Rough figures, taken from calculations and perturbed at random

monoclinic hafnium(IV) oxide, complex of a Sn atom occupying a Hf lattice site and an Y atom occupying a Hf lattice site (Sn_Hf–Y_Hf) | approximate HSE06 hybrid DFT | ε(0/1-) − Ev: 0.58 eV